Surrogate-model predictions for real and hypothetical materials (not simulated directly):

* AlAs1−xSbx (x = 0.5)–Hg0.125Zn0.5Mg0.375Se heterointerface, strained to InP (001): ML-HSE06 + spin-orbit coupling (remark: this method failed a lab check) valence band lineup (AlAs0.5Sb0.5 measured from Hg0.125Zn0.5Mg0.375Se) 1.13 eV
* CdxMg1−xTe (x = 0.9375)–HgxCd1−xTe (x = 0.6875) heterointerface, strained to GaSb (001): ML-HSE06 + spin-orbit coupling (remark: this method failed a lab check) valence band lineup (Cd0.9375Mg0.0625Te measured from Hg0.6875Cd0.3125Te) -0.38 eV
* In0.1875Al0.125Ga0.6875As/Zn0.75Mg0.25S0.5625Se0.4375 on GaAs(001): ML-HSE06 + spin-orbit coupling (remark: this method failed a lab check) valence band lineup (In0.1875Al0.125Ga0.6875As measured from Zn0.75Mg0.25S0.5625Se0.4375) 1.42 eV
* Al0.125Ga0.875As0.5625Sb0.4375/InP on InP0.875Sb0.125(001): ML-HSE06 + spin-orbit coupling (remark: this method failed a lab check) valence band lineup (Al0.125Ga0.875As0.5625Sb0.4375 measured from InP) 0.72 eV